# Predictions of a model fitted to DFT for real and hypothetical materials (not simulated directly)

* Al4 B1 Cl1 H10 N2 O1 (space group P-1, #2): ML-r2SCAN+rVV10 bulk elastic modulus 17.5 GPa
* ordered Sn0.75Ge0.25O2 (space group Immm, #71), arsenic incorporated on the germanium sublattice: ML-DD-RSH-CAM (remark: further charges may be stable) transition level ε(0/+) measured from the VBM 4.10 eV